At the ML-r2SCAN+rVV10 level, amorphous BC (ρ = 2.167 g/cm³) (remark: a learned potential made the glass) shows a formation energy of 0.40 eV/atom.